Rough figures, taken from calculations and perturbed at random.

In this work, the conduction offset (film less substrate) for YOF (0001)/YPO4 (110) at the approximate r²SCAN+rVV10 with HSE06 band edges level is -0.38 eV.
Note on Nd2O2Se (0001)/TaVO5 (010) (remark: 4f levels left out): conduction offset (film less substrate) with approximate r²SCAN+rVV10 with HSE06 band edges is 2.21 eV.
Within approximate r²SCAN+rVV10 with HSE06 band edges, the conduction offset (film less substrate) for ScAl3N4 (010) [wurtzite (11-20)]/BiO2 (100) comes to about 2.98 eV.
The value we adopt for the approximate r²SCAN+rVV10 with HSE06 band edges conduction offset (film less substrate) of Ca3SiO (110)/CaZn2P2 (0001) is -0.26 eV.
Method: approximate r²SCAN+rVV10 with HSE06 band edges; property: conduction offset (film less substrate); structure: cubic ZnS (110)/Cu3VSe4 (110); value: 0.14 eV.
For Ba3Nb2O8 (0001)/SnF3 (111), we find the approximate r²SCAN+rVV10 with HSE06 band edges conduction offset (film less substrate) to be 1.70 eV.
When hexagonal Si3N4 (10-10)/Bi2Al4O9 (010) is treated with approximate r²SCAN+rVV10 with HSE06 band edges, the conduction offset (film less substrate) is 3.0 eV.
The approximate r²SCAN+rVV10 with HSE06 band edges result for the conduction offset (film less substrate) of c-BN (100)/CsCuO (100) is 3.82 eV.
Question: For C2/m As2Te3(001) on R-3m Bi2Te3(0001), what is the conduction offset (film less substrate) in approximate r²SCAN+rVV10 with HSE06 band edges? Answer: about 1.4 eV.
The short answer is that the approximate r²SCAN+rVV10 with HSE06 band edges conduction offset (film less substrate) for Na2Se (111)/hexagonal CdSe (10-10) is 0.83 eV.
Property: conduction offset (film less substrate); system: Sr2Nb2O7 (010)/InGaAs2 (100) [zincblende (110)]; approximate r²SCAN+rVV10 with HSE06 band edges value: about -0.38 eV.
Within the approximate r²SCAN+rVV10 with HSE06 band edges approximation, the conduction offset (film less substrate) for B2O3 (01-11)/ZrCoBi (110) takes the value about 2.71 eV.
Applied to P-4m2 CdZnTe2(100) [zincblende (110)] on P-4m2 Si3Ge(112) [diamond structure (110)], approximate r²SCAN+rVV10 with HSE06 band edges gives the conduction offset (film less substrate) as 0.4 eV.
